At the ML-r²SCAN+rVV10 level, TiNiP (Pnma, orthorhombic) shows an estimated band gap of 0.00 eV.